Estimates from a network trained on simulations for materials that may not exist (not first-principles results)

[ML-r²SCAN+rVV10] NaAg2Bi3Te6 (P-1): predicted bandgap energy = 0.68 eV
[ML-r²SCAN with HSE06's shift] amorphous Ge29Si26S45 (remark: a learned potential made the glass; this method failed a lab check): predicted E_g (Tauc) = 1.27 eV
[ML-r2SCAN] rhombohedral LuSc7Al4O9 (R3m, no. 160): ΔE_f = -2.74 eV per atom
[ML-r²SCAN and r²SCAN+rVV10] hexagonal ruthenium disulfide (P6_3/mmc, no. 194): ε_inf = 15.1
[ML-r²SCAN+rVV10] amorphous Al27.1B10.3Si5.6O36.5N20.5 (remark: a learned potential made the glass): per-atom formation energy = -2.31 eV per atom
[ML-HSE06] Pt4CuAg (P1): predicted bandgap energy = 0.00 eV
[ML-HSE06] tetragonal Ga2PbS4 (I4/m, no. 87), P atom occupying a S lattice site (P(S)) (remark: further charges may be stable): acceptor level (0/1-) above E_v = 0.60 eV
[ML-r²SCAN+rVV10] amorphous GaTeSe (atomic ratio Ga:Te:Se = 59:18:23) (remark: a learned potential made the glass): per-atom formation energy = -0.29 eV per atom